{"formula": "LaSc₂Au₄Si₄", "sg": "Immm, #71", "xc": "ML-r²SCAN", "Debye temperature [K]": 323}